Estimates for ideal, clean interfaces

| crystal | functional | remark | ideal work of separation (W_sep) [J/m²] |
|---|---|---|---|
| hexagonal holmium(10-10)/trigonal silica(10-10) junction | ML-estimated r²SCAN+rVV10 | this method failed a lab check: work of separation | 3.62 |
| hexagonal Zr5Si3(0001)/hexagonal tungsten diboride (0001) junction | ML-estimated r²SCAN+rVV10 | - | 4.72 |
| A15 Nb3Au(100)/α-Ta(110) junction | ML-estimated r²SCAN+rVV10 | - | 4.67 |
| α-W(100)/orthorhombic Nb2B3(111) junction | ML-estimated r²SCAN+rVV10 | - | 5.16 |
| P63/mmc La(0001) on Pnnm FeP2(010) | ML-estimated r²SCAN+rVV10 | this method failed a lab check: work of separation | 2.9 |
| NaCl-type neodymium monotelluride (100)/tetragonal trinickel phosphide (100) junction | ML-estimated r²SCAN+rVV10 | - | 2.25 |
| cubic xenon(110)/rhombohedral cesium dichloroiodide (01-12) junction | ML-estimated r²SCAN+rVV10 | - | 0.11 |
| P21/c Pd7Se2(001) on Pnma PtGe(011) | ML-estimated r²SCAN+rVV10 | - | 2.45 |